Machine-learning estimates, not calculations

| formula | case | functional | binding energy of the complex ((As_Hf–P_Hf)^-6 from As_Hf^-3 + P_Hf^-3, positive = bound) [eV] |
|---|---|---|---|
| monoclinic HfO2 | Hf-site As next to Hf-site P | ML-predicted HSE06 | -0.5 |